# Learned estimates of DFT results for materials that may not exist

ML-r2SCAN meta-GGA run on tetragonal Fe7PtN2 [P4/mmm, No. 123], V(N)^{0}, N-rich finished: formation energy = 0.74 eV
ML-r2SCAN meta-GGA run on orthorhombic GeMo2N4 [Cmc2_1, No. 36] finished: bulk modulus = 192 GPa